Estimated by a model fitted to DFT

{"formula": "rhombohedral LaAlO3", "case": "P_La–Ca_La pair", "xc": "estimated HSE06 hybrid DFT", "remark": "shallow levels aren't counted", "transition level ε(+/2+) measured from the VBM [eV]": 0.29}
{"formula": "hexagonal La2O3", "sg": "No. 164", "case": "Sr_La–Cl_O pair", "xc": "estimated HSE06 hybrid DFT", "remark": "shallow levels aren't counted", "transition level ε(-/0) measured from the VBM [eV]": 5.05}
{"formula": "cubic Y2O3", "case": "Li_Y–Al_Y pair", "xc": "ML-predicted HSE06 hybrid DFT", "remark": "shallow levels aren't counted", "transition level ε(2-/0) measured down from the CBM [eV]": 4}
{"formula": "SiC", "sg": "F-43m", "case": "I migration by the vacancy mechanism, 3C, on Si's site, paired with a vacancy of Si, charge +1", "xc": "surrogate r2SCAN meta-GGA", "migration barrier [eV]": 5.76}
{"formula": "low quartz (SiO2)", "case": "Na_i–P_Si pair", "xc": "surrogate HSE06 hybrid DFT", "association energy for Fermi level at the valence band maximum (isolated defects minus complex) [eV]": -1.29}
{"formula": "sinoite (Si2N2O)", "case": "Nb_Si–Al_Si pair", "xc": "ML-HSE06 hybrid DFT", "association energy for Al_Si^{-} + Nb_Si^{+} → (Al_Si–Nb_Si)^{0} (isolated defects minus complex) [eV]": 0.88}
{"formula": "cubic diamond (C)", "case": "V_C–B_C pair", "xc": "estimated HSE06 hybrid DFT", "association energy for Fermi level in the middle of the gap (isolated defects minus complex) [eV]": 1.92}
{"formula": "beta-Ga2O3", "case": "Li_Ga–Cl_O pair", "xc": "ML-estimated HSE06 hybrid DFT", "association energy for Fermi level at the conduction band minimum (isolated defects minus complex) [eV]": 1.67}
{"formula": "theta-Al2O3", "sg": "No. 12", "case": "Sn_Al–Mn_Al pair", "xc": "ML-predicted HSE06 hybrid DFT", "association energy for Mn_Al^{+} + Sn_Al^{+} → (Mn_Al–Sn_Al)^{2+} (isolated defects minus complex) [eV]": -0.44}
{"formula": "HfZrO4", "sg": "Pc", "case": "Sc on Hf's site next to interstitial O, an ordered alloy", "xc": "ML-HSE06 hybrid DFT", "association energy for neutral defects (isolated defects minus complex) [eV]": 0.67}
{"formula": "2H-AlN", "case": "Sr_Al–Sc_Al pair", "xc": "surrogate HSE06 hybrid DFT", "association energy for Sc_Al^{0} + Sr_Al^{2+} → (Sc_Al–Sr_Al)^{2+} (isolated defects minus complex) [eV]": -0.02}
{"formula": "wurtzite GaN", "case": "V_Ga–S_N pair", "xc": "surrogate HSE06 hybrid DFT", "remark": "shallow levels aren't counted", "transition level ε(-/0) measured from the VBM [eV]": 1.5}